Machine-learning estimates, not calculations

surrogate r2SCAN+rVV10 predicts that the Ag(001)/WSi2(101) interface (remark: this method has passed no lab check, and failed one on pairs that react) has a W_sep of 2.32 J m⁻².
surrogate r2SCAN+rVV10 gives P42/mnm Ti2N(111) on I4/mcm KN3(100) (remark: this method failed a lab check: work of separation) a W_sep of 1.07 J m⁻².
surrogate r2SCAN+rVV10 predicts that tetragonal Cu2S(101) on a cubic BeSe(100) substrate has a W_sep of 0.63 J m⁻².
surrogate r2SCAN+rVV10 gives cubic Ir(111) on a cubic YPd3(110) substrate a W_sep of 3.65 J m⁻².
surrogate r2SCAN+rVV10 gives Pt3Sn(111) on IrO2(110) (rutile structure) (remark: this method has passed no lab check, and failed one on pairs that react) a W_sep of 2.26 J m⁻².
surrogate r2SCAN+rVV10 predicts that I41/a SrZnF4(001) on F-43m AlP(100) has a W_sep of 1.8 J m⁻².
surrogate r2SCAN+rVV10 predicts that α-Al(110) on a fcc Au(110) substrate has a W_sep of 3.18 J m⁻².
surrogate r2SCAN+rVV10 gives tetragonal Fe2B(001) on an α-MoB(001) substrate a W_sep of 6.2 J m⁻².
surrogate r2SCAN+rVV10 predicts that hexagonal Nd(0001) on a hexagonal Zr(10-11) substrate has a W_sep of 2.61 J m⁻².
surrogate r2SCAN+rVV10 predicts that hexagonal TiB2(10-12) on a cubic LaMg2(110) substrate has a W_sep of 3.19 J m⁻².
surrogate r2SCAN+rVV10 gives orthorhombic ScGe(001) on a tetragonal CuAl2(110) substrate a W_sep of 1.79 J m⁻².
surrogate r2SCAN+rVV10 predicts that face-centered cubic Ag(111) on a tetragonal Rb2HgO2(101) substrate (remark: this method failed a lab check: work of separation) has a W_sep of 0.47 J m⁻².